Surrogate-model predictions

Compound	Space group	Case	Method	Result
diamond cubic Si	No. 227	silicon–beryllium complex (Si_i–Be_i)	ML-DFT-HSE06	pair binding energy (energy cost of separating the pair) for Be_i⁰ + Si_i²⁺ ⇌ (Be_i–Si_i)²⁺ 1.7 eV
o-HfO2	No. 29	sulfur–phosphorus complex (S_O–P_Hf)	estimated DFT-HSE06	pair binding energy (energy cost of separating the pair) for P_Hf⁺ + S_O⁴⁺ ⇌ (P_Hf–S_O)⁵⁺ 1.67 eV
4H-SiC	-	lithium–titanium complex (Li_i–Ti_Si)	estimated DFT-HSE06	pair binding energy (energy cost of separating the pair) for n-type limit, E_F = E_c 1.06 eV
alpha-Al2O3	R-3c	Si on Al's site next to interstitial Li	surrogate DFT-HSE06	pair binding energy (energy cost of separating the pair) for neutral pair from neutral constituents 3.1 eV